Neither calculated nor measured, every value below is a machine-learned model's estimate of what the named method would find. Some random noise has been added.

The work of separation after relaxation for an interface holding an amount of S equivalent to 0.44 ML between Ni(001) and spinel-type MgGa2O4(001) (remark: this method failed a lab check: a work of adhesion's change between two substrates), according to ML-estimated r2SCAN+rVV10, is 0.39 J/m2.
Using ML-estimated r2SCAN, we find that the work of adhesion (energy per area to part the interface into relaxed surfaces, leaving the impurity where the energy is lower) for Ru(0001) bonded to MgO(001) (rock salt structure) with 1.3e15 S atoms per square centimetre in between (remark: not checked against measurements) is 0.3 J/m².
The entry for tetragonal zirconia-type ZrO2(101) covered first with P at 11.0 atoms per nm² and then with Ni(111) (remark: not checked against measurements) records the ML-estimated r2SCAN relaxed separation work as 0.4 J/m².
For the Bi(0001)/anti-CdI2-type Ta2C(01-12) stack with N at a dose of 1.3e15 cm^-2 between the layers (remark: this method has passed no lab check, and failed one on pairs that react), the work of separation at the ML-estimated r2SCAN+rVV10 level of theory is 0.35 J/m².
In ML-estimated r2SCAN, the separation energy per unit area (after relaxation, impurity kept on the side that minimizes the energy) associated with an overlayer of Li(110) on TaN-ended ε-Fe2N-type Ta2N(-12-11) with 1 ML of H at the buried interface (remark: not checked against measurements) is 2.0 J/m2.
Checked the ML-estimated r2SCAN+rVV10 interfacial work of separation for the Au(111)/LiNbO3(11-20) (lithium niobate structure) boundary decorated with O at a dose of 8.6e14 cm^-2 (remark: this method failed a lab check: a work of adhesion's change between two substrates) and got about 1.13 J/m2.
Estimated relaxed film-substrate work of separation for Pb(111) bonded to V-ended V2AlC(0001) (211 MAX structure) with H impurities at 5.4e14 cm⁻² in between (remark: not checked against measurements) (ML-estimated r2SCAN): 1.62 J/m².
Our ML-estimated r2SCAN+rVV10 estimate of the work of adhesion (energy per area to part the interface into relaxed surfaces, leaving the impurity where the energy is lower) for the Ag(111)/GeO2(101) (rutile structure) junction incorporating H at a dose of 4.3e14 cm^-2 (remark: this method failed a lab check: a work of adhesion's change between two substrates) is 0.92 J/m2.
Entry for a film of TiN(001) on TiSi-ended Ti5Si3(0001) (Mn5Si3 structure) with a sheet density of 7.7e14 F atoms per cm² at the interface (remark: not checked against measurements): ML-estimated r2SCAN interfacial work of separation = 0.6 J/m2.
At the ML-estimated r2SCAN level, the relaxed work of separation (cost per unit area of detaching the film, with the impurity on the more favourable face) for an interface holding 7.6 F atoms per square nanometre between Ru(0001) and baddeleyite-type HfO2(001) (remark: not checked against measurements) is 1.7 J/m2.
Turning to a film of Ni(111) on spinel-type MgGa2O4(001) with 5.8e14 H atoms per square centimetre at the interface (remark: this method failed a lab check: a work of adhesion's change between two substrates), the ML-estimated r2SCAN+rVV10 work of separation (relaxed, with the impurity staying on whichever surface gives the lower energy) amounts to about 0.71 J/m².
Within ML-estimated r2SCAN, the relaxed film-substrate work of separation for an overlayer of Ca(111) on N-ended Ta2N(11-21) (ε-Fe2N structure) with a sheet density of 9.8e14 F atoms per cm² at the buried interface (remark: not checked against measurements) comes to 1.6 J/m².
Method: ML-estimated r2SCAN; property: relaxed separation work (lower of the values for leaving the impurity on the film or on the substrate); structure: TaN-ended TaN(11-21) (ε-TaN structure) covered first with O at a dose of 1.1e15 cm^-2 and then with Ni(111) (remark: not checked against measurements); value: 0.9 J/m².
System: the interface between CuPd(110) and GeO2(110) (rutile structure) containing H at a dose of 1.3e15 cm^-2 (remark: not checked against measurements); functional: ML-estimated r2SCAN; work of separation after relaxation: about 0.36 J/m2.
Based on ML-estimated r2SCAN, the interfacial work of separation for Ag(001) on ZrO2(100) (polar orthorhombic hafnia structure) with 1.4e15 S atoms per square centimetre between them (remark: not checked against measurements) is estimated at 0.1 J/m2.
What does ML-estimated r2SCAN+rVV10 give for the relaxed separation work of Mo(110) on ZrO2(001) (tetragonal zirconia structure) with 7.7 atoms/nm² of Si where the two meet (remark: this method failed a lab check: a work of adhesion's change between two substrates)? 1.1 J/m2.
For an overlayer of Pt(111) on SrF2(110) (fluorite structure) with 4.3 Cl atoms per square nanometre at the buried interface (remark: not checked against measurements), ML-estimated r2SCAN gives the separation energy per unit area (after relaxation, impurity kept on the side that minimizes the energy) as 0.0 J/m².
Our ML-estimated r2SCAN estimate of the work of separation (relaxed, with the impurity staying on whichever surface gives the lower energy) for the Ag(001)/CuAl2-type Ta2B(101) interface with Zr at 11.5 atoms per nm² (remark: not checked against measurements) is 2.14 J/m².
